These calculated values have been blurred a little, so none is exact

| crystal | system | functional | remark | result |
|---|---|---|---|---|
| 4H-SiC | chlorine incorporated on the carbon sublattice paired with vanadium incorporated on the silicon sublattice | approximate HSE06 | - | complex binding energy (> 0 is attractive) for (Cl_C-vanadium_Si)³⁺ formed from Cl_C³⁺ + vanadium_Si⁰ 1.22 eV |
| monoclinic HfO2 | nearest-neighbour configuration of Mg on the Hf sublattice and one W atom in place of a host Hf atom | approximate HSE06 | - | charge-conserving binding energy for Mg_Hf(-2) + W_Hf(-1) → Mg_Hf–W_Hf(-3) -0.45 eV |
| hexagonal GaN | nearest-neighbour pair of Ca at a site normally held by Ga and the Ga monovacancy | approximate HSE06 | the host may rearrange around Ca_Ga–v_Ga(0); Ca_Ga–v_Ga can rearrange into a lower defect | neutral-state association energy 1.7 eV |
| α-Al2O3 | La_Al-O_i pair | approximate HSE06 | - | energy released by the reaction La_Al(+1) + O_i(+1) → La_Al–O_i(+2) 0.83 eV |